Surrogate-model predictions for materials that may not exist (not simulated directly)

Li1 N1 Sr1 in P63/mmc
functional: ML-DFT-r2SCAN
high-frequency dielectric constant ε∞ (r2SCAN): 5.9

O2 Sn3 Sr9 in P-3m1, Al interstitial
functional: an ML model of the study of a defect (r2SCAN, against HSE06's band edges)
remark: further charges may be stable
ΔEf of the defect at midgap under optimal growth conditions for its formation: 2.7 eV

β-AlGaO3/β-Al0.75Ga1.25O3 heterojunction (substrate: β-Al0.5Ga1.5O3(−201))
functional: an ML model of a dielectric-dependent hybrid with spin–orbit coupling
remark: this method failed a lab check
barrier height for holes going from β-AlGaO3 to β-Al0.75Ga1.25O3: -0.1 eV

ordered Al0.5Ga1.5O3 (010) surface in P-1, from the bulk band edges
functional: ML-DFT-r2SCAN
ionization potential: 7.2 eV

ZrSn2O6 in P42/mnm
functional: ML-r2SCAN, quasi-harmonic to first order
r²SCAN orientation-averaged coefficient of linear thermal expansion at 300 K: 3 10⁻⁶/K

Ce3LuCr2S9 in Pmm2
functional: ML-DFT-r2SCAN
high-frequency dielectric constant ε∞ (r2SCAN): 9

In1 Pt1 Ti1 (110) surface in Pnma
functional: ML-DFT-r2SCAN
surface energy γ: 1.4 J m-2

LaOs2 on InGaAs2(001)
functional: ML-DFT-r2SCAN
interfacial energy per unit area (γ_int): -1.3 J m-2

amorphous Sb7Ge15As11Se67
functional: an ML model of a learned potential
density: 4.2 g/cm^3

Cu1 Rh1 Sc1 Zn1 (101) surface in I-4m2
functional: ML-DFT-PBEsol
surface energy γ: 1.8 J m-2

Mg1 Nb4 Se8 in C2/m
functional: ML-DFT-r2SCAN
enthalpy of formation: -1.1 eV/atom

Li in I4/mmm, dilute Ca solute
functional: ML-DFT-r2SCAN
impurity solution energy relative to its pure element: 0.4 eV